Estimates, from a fitted model

Columns: ML-estimated Young's modulus [GPa]; ML-estimated highest optical phonon frequency [cm⁻¹]; ML-estimated bulk modulus B [GPa]; ML-estimated atomic volume [Å³ per atom]
Fe$_{3.64}$Si$_{0.36}$N$_{0.95}$ = 202 654 173 10.6
Ba$_{3}$Gd$_{2}$Al$_{2}$Mo$_{2}$O$_{13}$ = 191 779 140 13.1
Nd3Hf2Te6O19Br3 = 69 763 47.9 17.4
Cu$_{0.94}$Fe$_{0.06}$O = 98 583 133 10.6
B$_{1.8}$Fe$_{0.2}$O$_{3}$ = 135 1593 89 9.9
HfBe$_{12}$ = 306 869 131 9.0
Sr(HO)2 = 48.4 3942 31.8 12.0
Cu0.4Ni0.6 = 186 294 168 11.2